Surrogate-model predictions

Q: What does ML-estimated r²SCAN+rVV10 give for Fd-3m Si(100)/Pnma NdRhO3(100)?
A: The work of separation W_sep is 3 J m-2.

Q: What does ML-estimated r²SCAN+rVV10 give for Fd-3m Fe3O4(100)/F-43m ZnSe(100) (remark: this method failed a lab check: work of separation)?
A: The work of separation W_sep is 1.1 J m-2.

Q: What does ML-estimated r²SCAN+rVV10 give for Fm-3m Pd(111)/P-3m1 Pr2O2Se(01-11) (remark: this method failed a lab check: work of separation)?
A: The work of separation W_sep is 1.7 J m-2.

Task: estimate the ML-estimated r²SCAN+rVV10 result for P63/mmc Ta4AlC3(0001) on Fm-3m ZrB12(111).
Answer: work of separation W_sep 7.8 J m-2

Task: estimate the ML-estimated r²SCAN+rVV10 result for P-62m Pd2Si(0001)/R-3m Ge4As2Te7(0001) (remark: this method failed a lab check: work of separation).
Answer: work of separation W_sep 1.1 J m-2

Task: estimate the ML-estimated r²SCAN+rVV10 result for Fm-3m Pt(100)/P63mc InN(11-20) (remark: this method failed a lab check: work of separation).
Answer: work of separation W_sep 2.7 J m-2

Task: estimate the ML-estimated r²SCAN+rVV10 result for Immm V3B4(001)/P21/m TaS3(10-1).
Answer: work of separation W_sep 2.2 J m-2

Q: What does ML-estimated r²SCAN+rVV10 give for P63/m Nb3S4(10-10)/Pm-3m PrHg(110)?
A: The work of separation W_sep is 1.7 J m-2.

Task: estimate the ML-estimated r²SCAN+rVV10 result for Fm-3m SrS(100) on P-42m AgIn5Se8(001).
Answer: work of separation W_sep 0.5 J m-2

Task: estimate the ML-estimated r²SCAN+rVV10 result for CuAu(101)/ScN(001) (remark: this method failed its lab check).
Answer: work of separation W_sep 1.3 J m-2

Task: estimate the ML-estimated r²SCAN+rVV10 result for Cmcm BaPdS2(110)/P42/mnm GeO2(110).
Answer: work of separation W_sep 0.9 J m-2

Q: What does ML-estimated r²SCAN+rVV10 give for Pm-3m Ni3Ge(110)/R-3c RhF3(01-12) (remark: this method failed a lab check: work of separation)?
A: The work of separation W_sep is 2.1 J m-2.

Q: What does ML-estimated r²SCAN+rVV10 give for F-43m SiGe(110)/R-3 ZnSnF6(01-12)?
A: The work of separation W_sep is 0.7 J m-2.

Q: What does ML-estimated r²SCAN+rVV10 give for Fm-3m Al(111)/P63/mmc Ti(10-10)?
A: The work of separation W_sep is 3.4 J m-2.

Q: What does ML-estimated r²SCAN+rVV10 give for Sc(0001)/Na2O(110) (remark: this method failed a lab check: a work of adhesion's change between two substrates)?
A: The work of separation W_sep is 2.1 J m-2.

Task: estimate the ML-estimated r²SCAN+rVV10 result for P63/mmc LaSeF(0001)/P63/mmc MoSe2(0001).
Answer: work of separation W_sep 0.3 J m-2